Estimated by a model fitted to DFT

A Lu–Mg defect pair (Lu_Hf–Mg_Hf) in monoclinic HfO2 (P21/c, #14) was studied in ML-estimated HSE06 hybrid DFT (remark: shallow levels aren't counted), where its transition level (-1/-3) below Ec equals 4.01 eV.

Within ML-HSE06 hybrid DFT, a C–Te defect pair (C_Si–Te_C) in 4H-CSi (P63mc, #186) (remark: shallow levels aren't counted) is found to have a donor level (+1/0) below Ec of 0.98 eV.